Surrogate-model predictions for real and hypothetical materials (not calculations):

1. Au3Al2Ge [Pmma]: ML-r2SCAN plasma frequency 5.73 eV
2. Rh (001)/Ta₂B (101) interface: ML-r2SCAN+rVV10 (remark: this method failed a lab check) work of separation 5.76 J/m²